Surrogate-model predictions

At the ML-HSE06 level, the (Y_Hf + N_i) complex in monoclinic hafnium dioxide (P21/c) shows an association energy (Y_Hf′ + N_i• -> (Y_Hf–N_i)×, isolated defects minus complex) of 0.56 eV.
According to estimated r2SCAN, Ti migration by the interstitial mechanism in SiC (F-43m) (3C, charge +1) has a migration barrier of 2.46 eV.